A fitted model's guesses for real and hypothetical materials (not calculations):

Within ML-r2SCAN+rVV10, amorphous Si63C25O12 at 2.229 g/cm³ (remark: a learned potential made the glass) is found to have a formation energy of -0.18 eV/atom.
Within ML-r2SCAN+rVV10, non-crystalline Zr₀.₄₈La₀.₂₈Ti₀.₂₄O₁.₈₆ (remark: a learned potential made the glass) is found to have a formation energy of -3.64 eV/atom.
Within ML-r2SCAN+rVV10, non-crystalline Zn₀.₇₃Zr₀.₁₅Si₀.₀₉Hf₀.₀₃O₁.₂₇ (remark: a learned potential made the glass) is found to have a formation energy of -2.21 eV/atom.
amorphous In53Ga34Sn13 oxide was studied in ML-r2SCAN+rVV10 (remark: a learned potential made the glass), where its formation energy equals -1.85 eV/atom.
non-crystalline As₃₆Se₄₇Y₁₇ was studied in ML-r2SCAN+rVV10 (remark: a learned potential made the glass), where its formation energy equals -0.57 eV/atom.
Within ML-r2SCAN+rVV10, non-crystalline La₀.₉₃Ga₀.₀₇O₁.₅ (remark: a learned potential made the glass) is found to have a formation energy of -3.56 eV/atom.
non-crystalline Sn₀.₅₄Ta₀.₃₃Si₀.₁₃O₂.₁₆₅ was studied in ML-r2SCAN+rVV10 (remark: a learned potential made the glass), where its formation energy equals -2.32 eV/atom.
amorphous C89Mg11 at 2.525 g/cm³ was studied in ML-r2SCAN+rVV10 (remark: a learned potential made the glass), where its formation energy equals 0.49 eV/atom.
Within ML-r2SCAN+rVV10, amorphous Sn39Ga36In25 oxide (remark: a learned potential made the glass) is found to have a formation energy of -1.84 eV/atom.
Within ML-r2SCAN+rVV10, non-crystalline W₀.₆₄Sn₀.₂₆Si₀.₁O₂.₆₄ (remark: a learned potential made the glass) is found to have a formation energy of -2.17 eV/atom.
Within ML-r2SCAN+rVV10, non-crystalline Se₃₉Ta₄₈Zr₁₃ (remark: a learned potential made the glass) is found to have a formation energy of -0.62 eV/atom.
non-crystalline In₀.₄₈Sn₀.₄Ga₀.₁₂O₁.₇ was studied in ML-r2SCAN+rVV10 (remark: a learned potential made the glass), where its formation energy equals -1.79 eV/atom.
non-crystalline Al₀.₇₇Hf₀.₂₃OxNy (N/(N+O) = 0.47) was studied in ML-r2SCAN+rVV10 (remark: a learned potential made the glass), where its formation energy equals -2.39 eV/atom.
non-crystalline Si₀.₂B₀.₂C₀.₄₅N₀.₁₅ (ρ = 2.277 g/cm³) was studied in ML-r2SCAN+rVV10 (remark: a learned potential made the glass), where its formation energy equals 0.06 eV/atom.
non-crystalline Pb₀.₆₉Al₀.₃₁O₁.₁₅₅ was studied in ML-r2SCAN+rVV10 (remark: a learned potential made the glass), where its formation energy equals -1.87 eV/atom.
Within ML-r2SCAN+rVV10, non-crystalline Al₀.₆₆Zn₀.₃₄O₁.₃₃ (remark: a learned potential made the glass) is found to have a formation energy of -2.74 eV/atom.
Within ML-r²SCAN, a-Co₂₈Fe₃₃La₂₆Si₁₃ (remark: a learned potential made the glass) is found to have a formation energy of -0.07 eV/atom.
amorphous Al50Mg31Si10Na9 oxide was studied in ML-r2SCAN+rVV10 (remark: a learned potential made the glass), where its formation energy equals -3.05 eV/atom.
amorphous Sb34Ba58Se8 was studied in ML-r2SCAN+rVV10 (remark: a learned potential made the glass), where its formation energy equals -1.13 eV/atom.
Within ML-r2SCAN+rVV10, amorphous Zr66Ca34 oxynitride with 20% N (remark: a learned potential made the glass) is found to have a formation energy of -3.12 eV/atom.
Within ML-r2SCAN+rVV10, non-crystalline Y₀.₅Hf₀.₄₇Zr₀.₀₃O₁.₇₅ (remark: a learned potential made the glass) is found to have a formation energy of -3.77 eV/atom.
Within ML-r2SCAN+rVV10, non-crystalline Ti₀.₄₆Al₀.₃₂Ta₀.₂₂O₁.₉₅ (remark: a learned potential made the glass) is found to have a formation energy of -3.20 eV/atom.
non-crystalline Si₀.₄₁Ta₀.₃₁B₀.₁₉Ca₀.₀₉O₁.₉₇ was studied in ML-r2SCAN+rVV10 (remark: a learned potential made the glass), where its formation energy equals -2.93 eV/atom.
non-crystalline Ga₃₉S₆₁ was studied in ML-r2SCAN+rVV10 (remark: a learned potential made the glass), where its formation energy equals -0.67 eV/atom.